TiS2 (space group R-3m), indium replacing titanium
functional: ML-DD-RSH-CAM
remark: further charges may be stable
transition level above valence band (0/-1): 0.0 eV

Be (10-11) (P63/mmc)/Na3OCl (110) (Pm-3m) stack
functional: ML-r2SCAN+rVV10
remark: this method failed a lab check
work of separation: 0.5 J/m²

Ti4Co2NiIr2Pt (space group Pn-3m)
functional: ML-DFT (r2SCAN)
resistivity at 300 K: 39 μΩ cm

(110)-oriented Sr3Ge2O7 surface (space group Ccce), from the bulk band edges
functional: ML-DFT (r2SCAN)
ionization potential: 6.2 eV

Pd5B2/AlSb (001) Schottky junction
functional: ML-DFT (r2SCAN)
interface energy: 0.0 J/m²

ZnBeTe2 (space group Pmn21), Li on Zn's site
functional: ML-DD-RSH-CAM
remark: further charges may be stable
transition level above valence band (0/-1): 0.0 eV

CoMg (space group P21/c), (10-1) surface
functional: ML-DFT (r2SCAN)
work function: 3.5 eV

Pm-3m TbMg(100) on I41/amd YPO4(100)
functional: ML-r2SCAN+rVV10
remark: this method failed a lab check
work of separation: 1.1 J/m²

GaHF2 (space group C2/c)
functional: ML-DFT (r2SCAN)
electronic permittivity by r2SCAN: 2.5

SrMn2Sb2 (space group P-3m1), interchange of one Mn atom and one Sb atom, charge: 0
functional: ML-r2SCAN+rVV10
energy to exchange two nearby atoms: 5.0 eV

Nb (110)/single-layer MoS2
functional: ML-r2SCAN+rVV10
unrelaxed work of separation: 2.3 J/m²

(104)-oriented LaTi2SiGe surface (space group P4/nmm)
functional: an ML model of the study of adsorption in HSE06+D4 (starting from r2SCAN's structures)
adsorption energy of OH by HSE06+D4: -2.6 eV

Pnma Ca2Ge(100) on P4/nmm SrTiN2(001)
functional: ML-r2SCAN+rVV10
remark: this method failed a lab check
work of separation: 1.1 J/m²

Ba3SnO4 (space group Pmn21), interstitial H
functional: an ML model of the study of a defect (r2SCAN, against HSE06's band edges)
remark: further charges may be stable
defect's formation energy in mid-gap, under the growth that favours it: 0.7 eV

monolayer PdSe2 on Ir(100)
functional: ML-r2SCAN+rVV10
unrelaxed work of separation: 3.4 J/m²

SrMn2In3As5 (space group P-1)
functional: ML-r2SCAN+rVV10, averaged at 300 K
mean hole mass: 0.8 mₑ